# Machine-learning estimates

compound; symmetry; system; theory; remark; result
BaPd2Se4; P2_1/m, No. 11; -; ML-HSE06+D3; -; predicted band gap 1.25 eV
orthorhombic FeB (001)/rhombohedral ZnCO3 (10-14) interface; -; -; ML-r²SCAN+rVV10 with HSE06 band edges; this method failed a lab check; electron barrier 2.47 eV
Mn2NCl; R-3m; -; ML-r²SCAN; without LO-TO splitting; top optical phonon 539 cm-1
Ag2BeSiS4; Pc; neutral S vacancy, S-rich; ML-r²SCAN+rVV10; -; defect formation energy 2.57 eV
Sc9Fe3Cu8Au4; Pmm2; -; ML-r²SCAN; -; predicted band gap 0.00 eV
cubic NbO (100) grown on orthorhombic ZnSiN2 (100); -; -; ML-r²SCAN+rVV10; this method failed a lab check; work of separation 3.49 J/m²
TbIr2Ge2; I4/mmm, No. 139; (103) surface plane; ML-RPBE; -; adsorption energy of C by RPBE 2.77 eV
a-Si–Y–Sc–O–N (21.8 at.% Si, 10.5 at.% Y, 5.3 at.% Sc, 53.1 at.% O and 9.4 at.% N); -; -; an ML model of a learned potential; -; density 3.47 g/cm³